{"formula": "InP/Al0.5625Ga0.4375As0.4375Sb0.5625 on InP(001)", "xc": "ML-HSE06 + spin-orbit coupling", "remark": "this method failed a lab check", "band offset VBM(InP) − VBM(Al0.5625Ga0.4375As0.4375Sb0.5625) [eV]": -0.67}
{"formula": "Mg2CdTeS2", "sg": "Cmc21", "case": "(100) surface", "xc": "ML-r2SCAN", "IP [eV]": 6.41}
{"formula": "CuSnO3", "sg": "Cmcm", "xc": "ML-r²SCAN, quasi-harmonic to first order", "average linear CTE at 300 K (r2SCAN) [ppm/°C]": 7.0}
{"formula": "film of Ni3Si(110) on MgCN2(01-12)", "xc": "ML-r²SCAN+rVV10", "remark": "this method failed a lab check", "separation work [J/m2]": 1.24}
{"formula": "double-layer CoC2NH2Br", "xc": "ML-r²SCAN+rVV10", "remark": "this method failed a lab check", "interfacial work of separation [J/m2]": 0.243}
{"formula": "monoclinic Sn2RbCsP2", "sg": "P21/m", "case": "V_{Sn} defect", "xc": "ML-DD-RSH-CAM", "remark": "further charges may be stable", "(+/0) CTL above the VBM [eV]": 0.46}
{"formula": "rhombohedral GaAgPdSr", "sg": "R3m", "xc": "ML-r2SCAN", "B0 [GPa]": 56}
{"formula": "Sb2Te2Se", "sg": "R-3m", "case": "interstitial Ag", "xc": "ML-HSE06", "remark": "further charges may be stable", "(+/0) CTL above the VBM [eV]": 0.37}
{"formula": "monolayer HfSe2 on VTe2", "xc": "ML-r²SCAN+rVV10", "Wad (unrelaxed) [J/m2]": 0.27}
{"formula": "hexagonal Zr", "sg": "P63/mmc", "case": "isolated Al impurity", "xc": "ML-r2SCAN", "heat of solution with respect to the pure elemental solute [eV]": -0.83}
{"formula": "orthorhombic AuAgSe (001) surface", "sg": "Fddd", "xc": "ML-r²SCAN+rVV10", "IP [eV]": 5.43}
{"formula": "orthorhombic BeZnMgO3", "sg": "Pmn21", "xc": "ML-r2SCAN", "remark": "without LO-TO splitting", "ω_max(Γ) [cm-1]": 777}
{"formula": "tetragonal BiPbO2At", "sg": "I4mm", "case": "V_{Pb} defect", "xc": "ML-DD-RSH-CAM", "remark": "further charges may be stable", "(0/-) CTL above the VBM [eV]": 0.14}
{"formula": "MgAl3Si6", "sg": "Pmma", "xc": "ML-r2SCAN", "rigidity modulus [GPa]": 45.9}
{"formula": "orthorhombic Si2Pd5 (041) surface", "sg": "Cmmm", "xc": "ML-r2SCAN", "work function φ [eV]": 4.72}
{"formula": "a-In2O3–SnO2–Ga2O3–P2O5 (64.3 mol% In2O3, 21.4 mol% SnO2, 9.8 mol% Ga2O3, 4.5 mol% P2O5)", "xc": "ML-r2SCAN", "remark": "a learned potential made the glass", "ε(0)": 15.0}
{"formula": "cubic In3LaO6", "sg": "Ia-3", "xc": "ML-r²SCAN+U", "hole mass [m0]": 4.1}
{"formula": "a-Si0.44Al0.35Zr0.21O1.64N0.12", "xc": "ML-r²SCAN+rVV10", "remark": "a learned potential made the glass", "mass per unit volume [g cm⁻³]": 3.27}
{"formula": "a-Pb0.7Ta0.3O2.15/4H-SiC insulator-semiconductor interface", "xc": "ML-r²SCAN with hybrid band edges", "remark": "a learned potential made the glass; this method failed a lab check", "conduction band offset (CBO, barrier for electrons) [eV]": -0.37}
{"formula": "orthorhombic NbNaCsF6", "sg": "Pbcm", "xc": "ML-r2SCAN", "static k value": 6.9}
{"formula": "crystalline Mo3Rh deposited on a-HfSiO4, interfacial oxygen 2 nm⁻²", "xc": "ML-r2SCAN", "remark": "a learned potential made the glass", "W_sep (unrelaxed) [J/m2]": 1.64}
{"formula": "ZnO/Al0.8125In0.1875N (substrate: Al0.625Ga0.375N(0001))", "xc": "ML-HSE06 + spin-orbit coupling", "remark": "this method failed a lab check", "band offset CBM(In0.1875Al0.8125N) − CBM(ZnO) [eV]": 0.68}
{"formula": "Ga0.8125Al0.1875N/In0.125Al0.4375Ga0.4375N (substrate: AlN(10−10))", "xc": "ML-HSE06 + spin-orbit coupling", "remark": "this method failed a lab check", "band offset CBM(In0.125Al0.4375Ga0.4375N) − CBM(Al0.1875Ga0.8125N) [eV]": -0.16}
{"formula": "monoclinic AlInTe3", "sg": "P21/m", "xc": "ML-r²SCAN+rVV10", "formation energy per atom [eV/atom]": -0.43}
{"formula": "triclinic TiHfO4", "sg": "P-1", "case": "migration of the O vacancy, ion charge: -2, path: the easiest", "xc": "ML-r²SCAN on a learned potential's paths", "migration energy ΔEm [eV]": 0.66}
{"formula": "monoclinic Fe4Ga2Nb2SiGe4", "sg": "P2/m", "xc": "ML-r2SCAN", "formation energy per atom [eV/atom]": -0.17}
{"formula": "triclinic Mg20Ge8Ru3W", "sg": "P-1", "xc": "ML-HSE06", "predicted band gap Eg [eV]": 0.00}
{"formula": "a-Si0.52Al0.42La0.06O1.37N0.26", "xc": "ML-r2SCAN", "remark": "a learned potential made the glass", "energy of formation [eV/atom]": -2.71}
{"formula": "monoclinic C4H12Cl3CuN2", "sg": "C2/c", "xc": "ML-r²SCAN+rVV10", "average electron effective mass [m0]": 1.15}
{"formula": "amorphous Si89W11 oxynitride with 43% N", "xc": "ML-r2SCAN", "remark": "a learned potential made the glass", "ε(0)": 6.77}
{"formula": "tetragonal AgPdCaGe2", "sg": "I-4m2", "xc": "ML-HSE06", "predicted band gap Eg [eV]": 0.00}
{"formula": "monoclinic BiBSe2S", "sg": "Cc", "xc": "ML-r²SCAN+rVV10", "predicted band gap Eg [eV]": 1.40}